Surrogate-model predictions

With estimated r2SCAN+rVV10, we obtain for tetragonal Co<sub>2</sub>B(101)/hexagonal MgB<sub>2</sub>(0001) a work of separation of 4.44 J/m². With estimated r2SCAN+rVV10, we obtain for hexagonal ScB<sub>2</sub>(10-11)/tetragonal InGaSb<sub>2</sub>(100) [zincblende (110)] (remark: this method failed a lab check: work of separation) a work of separation of 1.58 J/m². With estimated r2SCAN+rVV10, we obtain for tetragonal WB(001)/rutile CoF<sub>2</sub>(101) (remark: this method failed a lab check: work of separation) a work of separation of 1.25 J/m². Calculations on kesterite Cu<sub>2</sub>ZnSnS<sub>4</sub>(100)/stannite Ag<sub>2</sub>ZnSnS<sub>4</sub>(001) with estimated r2SCAN+rVV10 yield a work of separation of 0.48 J/m². With estimated r2SCAN+rVV10, we obtain for tetragonal Pd<sub>4</sub>S(100)/antifluorite K<sub>2</sub>S(110) (remark: this method failed a lab check: work of separation) a work of separation of 1.27 J/m². With estimated r2SCAN+rVV10, we obtain for tetragonal Nb<sub>4</sub>N<sub>5</sub>(100)/tetragonal SnO<sub>2</sub>(110) (remark: this method failed a lab check: work of separation) a work of separation of 2.19 J/m². With estimated r2SCAN+rVV10, we obtain for cubic CoSi(110)/orthorhombic BaPbO<sub>3</sub>(100) (remark: this method failed a lab check: work of separation) a work of separation of 3.38 J/m². Calculations on cubic Nb<sub>3</sub>Ge(100)/D022 NbGa<sub>3</sub>(112) with estimated r2SCAN+rVV10 yield a work of separation of 3.53 J/m². With estimated r2SCAN+rVV10, we obtain for I4/mmm HfH2(101) on I4/mmm RbAgO(110) (remark: this method failed a lab check: work of separation) a work of separation of 1.39 J/m². Calculations on Fd-3m YNi2(100) on Pm-3m TiRu(100) with estimated r2SCAN+rVV10 yield a work of separation of 3.77 J/m². With estimated r2SCAN+rVV10, we obtain for cubic ZrMo<sub>2</sub>(100)/tetragonal Pd<sub>4</sub>S(001) a work of separation of 5.23 J/m². Calculations on rhombohedral ZnPtF<sub>6</sub>(01-12)/cubic ZnS(110) with estimated r2SCAN+rVV10 yield a work of separation of 0.57 J/m². Calculations on tetragonal Ba<sub>2</sub>SnO<sub>4</sub>(001)/antifluorite K<sub>2</sub>Te(111) with estimated r2SCAN+rVV10 yield a work of separation of 0.3 J/m². With estimated r2SCAN+rVV10, we obtain for cubic SrPd<sub>2</sub>(110)/fcc Ag(111) a work of separation of 2.04 J/m². With estimated r2SCAN+rVV10, we obtain for CsCl-type NdHg(100)/tetragonal Nb<sub>3</sub>Si<sub>2</sub>(111) a work of separation of 2.93 J/m². Calculations on hexagonal ScTe(10-13)/trigonal MgI<sub>2</sub>(0001) with estimated r2SCAN+rVV10 (remark: this method failed a lab check: work of separation) yield a work of separation of 0.31 J/m².